Surrogate-model predictions (not simulated directly)

## Ca<sub>2</sub>Rh<sub>3</sub>Sb (#166)
ML-r2SCAN meta-GGA results
bulk modulus: 119 GPa

## RhMnCo6 (Fm-3m)
ML-r2SCAN meta-GGA results
bulk modulus: 192 GPa

## Zr3NbAlGa (P4mm)
ML-r2SCAN meta-GGA results
bulk modulus: 117 GPa

## ScHfCu<sub>4</sub>Sb<sub>2</sub> (#123)
ML-r2SCAN meta-GGA results
bulk modulus: 113 GPa